Estimated by a model fitted to DFT

{"compound": "hexagonal Ru(10-10)/cubic ScPd3(100) interface", "method": "ML-r2SCAN+rVV10", "W_sep [J/m^2]": 4.4}
{"compound": "TaN(11-20) [P-62m]/chalcopyrite CuInTe2(001) interface", "method": "ML-r2SCAN+rVV10", "remark": "this method failed a lab check: work of separation", "W_sep [J/m^2]": 0.6}
{"compound": "B2 TiRe(100)/cubic CaTe(100) interface", "method": "ML-r2SCAN+rVV10", "remark": "this method failed a lab check: work of separation", "W_sep [J/m^2]": 1.9}
{"compound": "B2 HoRh(110)/WC-type MoP(10-11) interface", "method": "ML-r2SCAN+rVV10", "W_sep [J/m^2]": 3.3}
{"compound": "CsCl-type ThTe(100)/tetragonal Zr2Ni(110) interface", "method": "ML-r2SCAN+rVV10", "W_sep [J/m^2]": 3}
{"compound": "orthorhombic Nb2C(100)/rhombohedral RbNdS2(10-11) interface", "method": "ML-r2SCAN+rVV10", "remark": "this method failed a lab check: work of separation", "W_sep [J/m^2]": 1.2}
{"compound": "Cmcm Pd3Te2(110) on P4/mmm TiAlN2(110) [rock salt (100)]", "method": "ML-r2SCAN+rVV10", "W_sep [J/m^2]": 1.3}
{"compound": "tetragonal Ba2Nb5O9(001)/orthorhombic LaRh(001) interface", "method": "ML-r2SCAN+rVV10", "W_sep [J/m^2]": 2}